Compound & Functional & Remark & Electron barrier [eV] \\
\hline
Rh2P on Ge(111) & ML-r²SCAN with HSE06 band edges & this method failed a lab check & 0.57 \\
AgZn deposited on AlGaN$_{2}$(000$\bar{1}$) & ML-r²SCAN with HSE06 band edges & this method failed a lab check & 2.75 \\
NiZn on Si(110), with segregated Ga & ML-r²SCAN with HSE06 band edges & this method failed a lab check & 0.52 \\
Zr6FeAl2 on c-BN(001) & ML-r²SCAN with HSE06 band edges & this method failed a lab check & 3.21 \\
MgY deposited on 6H-SiC(0001) & ML-r²SCAN with HSE06 band edges & this method failed a lab check & 0.88 \\
WIr$_{3}$ deposited on AlGaAs$_{2}$(001) & ML-r²SCAN with HSE06 band edges & this method failed a lab check & 0.91 \\
RhPb$_{2}$ deposited on Ge(111) & ML-r²SCAN with HSE06 band edges & this method failed a lab check & 0.65 \\
WB on 4H-SiC(000-1) & ML-r²SCAN with HSE06 band edges & this method failed a lab check & 1.16 \\
MgCu$_{2}$ deposited on GaSb(001) & ML-r²SCAN with HSE06 band edges & this method failed a lab check & 0.22 \\
ScPd deposited on Si(001) & ML-r²SCAN with HSE06 band edges & this method failed a lab check & 0.18 \\
Ni$_{5}$Ga$_{3}$ deposited on GaP(110) & ML-r²SCAN with HSE06 band edges & this method failed a lab check & 1.22 \\
Ir2Si on ZnO(000-1) & ML-r²SCAN with HSE06 band edges & this method failed a lab check & 0.11 \\
PdCu deposited on AlGaSb$_{2}$(001) & ML-r²SCAN with HSE06 band edges & this method failed a lab check & 0.48 \\
LaPt$_{2}$ deposited on AlGaN$_{2}$(10$\bar{1}$0) & ML-r²SCAN with HSE06 band edges & this method failed a lab check & 2.42 \\
VNi$_{2}$Ga deposited on ZnO(10$\bar{1}$0) & ML-r²SCAN with HSE06 band edges & this method failed a lab check & -0.18 \\
MoB deposited on H-terminated diamond(110) & ML-r²SCAN with HSE06 band edges & this method failed a lab check & 4.91 \\
CuSe$_{2}$ deposited on SiGe(001) & ML-r²SCAN with HSE06 band edges & this method failed a lab check & 0.48 \\
TiIr deposited on ZnS(001) & ML-r²SCAN with HSE06 band edges & this method failed a lab check & 1.03 \\
V$_{3}$Pt deposited on ZnS(001) & ML-r²SCAN with HSE06 band edges & this method failed a lab check & 1.25 \\
ScCo deposited on InP(001) & ML-r²SCAN with HSE06 band edges & this method failed a lab check & 0.12 \\
Cr$_{3}$Ge deposited on Ge(111) & ML-r²SCAN with HSE06 band edges & this method failed a lab check & 0.59 \\
HfAl$_{3}$ deposited on Ge(111) & ML-r²SCAN with HSE06 band edges & this method failed a lab check & 0.52 \\
TiB deposited on 4H-SiC(000$\bar{1}$) & ML-r²SCAN with HSE06 band edges & this method failed a lab check & 0.91 \\
TaRh3 on 4H-SiC(0001) & ML-r²SCAN with HSE06 band edges & this method failed a lab check & 1.72 \\